{"compound": "Sc7Tc2Sn3W6C10", "space_group": "P21/m", "method": "ML-r2SCAN meta-GGA", "remark": "without LO-TO splitting", "top optical phonon [cm-1]": 846}
{"compound": "LuThBRh3C", "space_group": "R3m", "method": "ML-r2SCAN meta-GGA", "remark": "without LO-TO splitting", "top optical phonon [cm-1]": 863}
{"compound": "Al6As4O15", "space_group": "P-1", "method": "ML-r2SCAN meta-GGA", "remark": "without LO-TO splitting", "top optical phonon [cm-1]": 949}
{"compound": "La8HoMg4Sc9B2O34", "space_group": "P-4", "method": "ML-r2SCAN meta-GGA", "remark": "without LO-TO splitting", "top optical phonon [cm-1]": 903}
{"compound": "Be3Cu3Se4S2", "space_group": "I-42d", "method": "ML-r2SCAN+rVV10", "remark": "without LO-TO splitting", "top optical phonon [cm-1]": 541}
{"compound": "Co2NiZnSi2", "space_group": "P4mm", "method": "ML-HSEsol", "remark": "without LO-TO splitting", "top optical phonon [cm-1]": 442}
{"compound": "Sc7WB24O48", "space_group": "P1", "method": "ML-r2SCAN meta-GGA", "remark": "without LO-TO splitting", "top optical phonon [cm-1]": 1636}
{"compound": "ScInMoO6", "space_group": "Pbcn", "method": "ML-r2SCAN meta-GGA", "remark": "without LO-TO splitting", "top optical phonon [cm-1]": 835}
{"compound": "KLiYb2F8", "space_group": "Cmcm", "method": "ML-r2SCAN meta-GGA", "remark": "without LO-TO splitting", "top optical phonon [cm-1]": 542}
{"compound": "PbCo2(HAsO3)3", "space_group": "Cm", "method": "ML-r2SCAN+U", "remark": "without LO-TO splitting", "top optical phonon [cm-1]": 2876}
{"compound": "Ta14Se5", "space_group": "Pnma", "method": "ML-r2SCAN meta-GGA", "remark": "without LO-TO splitting", "top optical phonon [cm-1]": 276}
{"compound": "Ag3PSe4", "space_group": "Pmn21", "method": "ML-r2SCAN meta-GGA", "remark": "without LO-TO splitting", "top optical phonon [cm-1]": 411}